1. ReRu2Ir5 [P4/mmm, tetragonal]: ML-r2SCAN meta-GGA C13 222 GPa
2. Gd2Fe3CoMo2 [Pnma]: ML-r2SCAN meta-GGA C13 75 GPa
3. Eu3Lu6Zn6C2 [P-3, trigonal]: ML-r2SCAN meta-GGA C13 33 GPa
4. Ba2AlCr4Ni3 [P21/m, monoclinic]: ML-r2SCAN+rVV10 C13 30 GPa
5. Nb4B3Mo3W5 [Pmmm, orthorhombic]: ML-r2SCAN meta-GGA C13 185 GPa
6. Dy(NO3)3 [P21/c, monoclinic]: ML-r2SCAN+rVV10 C13 19 GPa
7. ordered In0.625Al0.375 [Pbam, orthorhombic]: ML-r2SCAN meta-GGA C13 46 GPa
8. Ba2Ni2Zn7 [P-1, triclinic]: ML-r2SCAN meta-GGA C13 31 GPa
9. Mg14ZrSn [Amm2, orthorhombic]: ML-r2SCAN meta-GGA C13 28 GPa
10. LaO5 [Cmcm, orthorhombic]: ML-r2SCAN+rVV10 C13 34 GPa
11. La5Y3P4IrRh9 [P-4m2, tetragonal]: ML-r2SCAN meta-GGA C13 92 GPa
12. Ca4MgTa3N8 [Cccm, orthorhombic]: ML-r2SCAN meta-GGA C13 80 GPa